Compound; Symmetry; Functional; Estimated energy band gap [eV]
U3As2Te6; R3m; ML-HSE06; 0.00
RaNb4O11; P6322; ML-DD-r2SCANH with spin-orbit coupling; 4.50
Cs3Zn10P9PtO43; P-1; an ML model of an optimally tuned hybrid; 3.94
CuIr7O15; Pbcn; ML-HSE06; 0.00
InNiSbO6; P4_2nm; ML-HSE06; 1.60
MgZn2Se2S; Cmc2_1; ML-HSE06+D3; 3.22
Na2BaSrI6; Pc; ML-HSE06; 4.87
Ag2CdSiTe3Se; Cm; ML-HSE06+D3; 1.21